Surrogate-model predictions

Compound	Theory	Remark	Work of separation [J/m²]
Sr(001) deposited on AlF3(01−12)	ML-predicted r2SCAN+rVV10	this method failed a lab check: a work of adhesion's change between two substrates	0.82
Pmc21 InGaN2(010) [wurtzite (10-10)] on Pbcn MgNb2O6(100)	ML-predicted r2SCAN+rVV10	-	1.74
ZrW2(100) [Fd-3m] deposited on HfC(100) [Fm-3m]	ML-predicted r2SCAN+rVV10	-	3.82
Al(110) [Fm-3m] deposited on PtCoO2(0001) [R-3m]	ML-predicted r2SCAN+rVV10	-	5.72
La2Hf2O7(110) [Fd-3m] deposited on Cs2PbCl6(110) [Fm-3m]	ML-predicted r2SCAN+rVV10	-	0.65
In(101) [I4/mmm] deposited on V(110) [Im-3m]	ML-predicted r2SCAN+rVV10	-	2.8
W(110) [Im-3m] deposited on Co2MnGe(111) [Fm-3m]	ML-predicted r2SCAN+rVV10	-	5.16
Hf5Si3(10-10) [P63/mcm] deposited on ZnS(100) [F-43m]	ML-predicted r2SCAN+rVV10	this method failed a lab check: work of separation	2.55
Au(111) [Fm-3m] deposited on IrO2(100) [P42/mnm]	ML-predicted r2SCAN+rVV10	-	1.52
B13C2(0001) [R-3m] deposited on WC(10-10) [P-6m2]	ML-predicted r2SCAN+rVV10	-	4.37
Pd2Si(0001) [P-62m] deposited on GaGeTe(0001) [R-3m]	ML-predicted r2SCAN+rVV10	this method failed a lab check: work of separation	0.75
Ir2P(100) [Fm-3m] deposited on ScPO4(110) [I41/amd]	ML-predicted r2SCAN+rVV10	this method failed a lab check: work of separation	1.02
Tl(0001) deposited on HfC(110)	ML-predicted r2SCAN+rVV10	this method has passed no lab check, and failed one on pairs that react	1.97
ScBO3(10-14) [R-3c] deposited on Al2TiO5(010) [Cmcm]	ML-predicted r2SCAN+rVV10	-	1.07
Nb5N6(0001) [P63/mcm] deposited on VIr3(111) [Pm-3m]	ML-predicted r2SCAN+rVV10	-	2.86
In(110) [I4/mmm] deposited on TeO2(100) [P41212]	ML-predicted r2SCAN+rVV10	this method failed a lab check: work of separation	0.76
Pt2Si(100) [I4/mmm] deposited on ScAl3(111) [Pm-3m]	ML-predicted r2SCAN+rVV10	-	3.09
GeO2(100) [P42/mnm] deposited on LiRhO2(10-14) [R-3m]	ML-predicted r2SCAN+rVV10	-	1.19
InNbO4(010) [P2/c] deposited on CaPtO3(110) [Cmcm]	ML-predicted r2SCAN+rVV10	-	1.98
MgAu(100) [Pm-3m] deposited on ZnSe(100) [F-43m]	ML-predicted r2SCAN+rVV10	this method failed a lab check: work of separation	1.18
Pm-3n Cr3Si(100) on Pnma Co2Si(100)	ML-predicted r2SCAN+rVV10	-	5.13
I41/amd LuVO4(100) on P21/m V2O5(001)	ML-predicted r2SCAN+rVV10	-	0.64
SrNb4O6(001) [P4/mmm] deposited on TiB(001) [Pnma]	ML-predicted r2SCAN+rVV10	-	2.92
TaGe2(0001) [P6222] deposited on Si2CN4(100) [Aea2]	ML-predicted r2SCAN+rVV10	this method failed a lab check: work of separation	1.69
Cr2AlC(0001) [P63/mmc] deposited on ZnS(10-10) [P63mc]	ML-predicted r2SCAN+rVV10	this method failed a lab check: work of separation	2.02
ZrSi(111) [Cmcm] deposited on Ir(100) [Fm-3m]	ML-predicted r2SCAN+rVV10	-	4.9
I4/mcm Ta5Si3(110) on I4/mcm Mo5Ge3(101)	ML-predicted r2SCAN+rVV10	-	4.33
LaMg2(111) [Fd-3m] deposited on TaN(10-10) [P-6m2]	ML-predicted r2SCAN+rVV10	-	2.35
AuZn(110) [Pm-3m] deposited on Tc(10-11) [P63/mmc]	ML-predicted r2SCAN+rVV10	-	3.75
BaAg5(11-21) [P6/mmm] deposited on NiB(110) [Cmcm]	ML-predicted r2SCAN+rVV10	-	2.17
P6/mmm VB2(10-11) on P6/mmm BaAg5(0001)	ML-predicted r2SCAN+rVV10	-	2.09
YGe3(010) [Cmcm] deposited on Zr3Te(100) [I-4]	ML-predicted r2SCAN+rVV10	-	3.05